Estimated by a model fitted to DFT

1. orthorhombic distrontium silicide (001) on top of monoclinic gadolinium niobate (010): ML-estimated r2SCAN+rVV10 separation work 0.88 J/m²
2. hexagonal Zr$_3$Al$_3$C$_5$(0001) on top of rhombohedral sodium yttrium sulfide (0001): ML-estimated r2SCAN+rVV10 (remark: this method failed a lab check: work of separation) separation work 0.49 J/m²
3. hexagonal chromium aluminum carbide (0001) on top of cubic Ca$_3$BiN(100): ML-estimated r2SCAN+rVV10 (remark: this method failed a lab check: work of separation) separation work 1.89 J/m²
4. tetragonal niobium arsenide (001) on top of cubic Laves phase YNi$_2$(100): ML-estimated r2SCAN+rVV10 separation work 3.78 J/m²
5. hexagonal Ta$_5$N$_6$(0001) on top of cubic TiIr$_3$(111): ML-estimated r2SCAN+rVV10 separation work 3.46 J/m²
6. cubic LaRu$_2$(111) on top of fcc lead(111): ML-estimated r2SCAN+rVV10 separation work 2.02 J/m²
7. hexagonal tungsten diselenide (0001) on top of cubic Ca$_3$BiN(110): ML-estimated r2SCAN+rVV10 separation work 0.57 J/m²
8. Pm-3m ZrRu(111) on P-3m1 SnSe2(0001): ML-estimated r2SCAN+rVV10 (remark: this method failed a lab check: work of separation) separation work 3.14 J/m²
9. Pnma TiB(210) on I4/mcm TiSb2(101): ML-estimated r2SCAN+rVV10 separation work 2.58 J/m²
10. α-GaGeTe(0001) on top of tetragonal scandium vanadate (100): ML-estimated r2SCAN+rVV10 separation work 0.32 J/m²
11. tetragonal Zr$_5$Te$_4$(110) on top of palmierite-type barium orthovanadate (01-12): ML-estimated r2SCAN+rVV10 (remark: this method failed a lab check: work of separation) separation work 0.96 J/m²
12. tetragonal titanium trialuminide (101) on top of monoclinic Pt$_3$Si(11-1): ML-estimated r2SCAN+rVV10 separation work 4.05 J/m²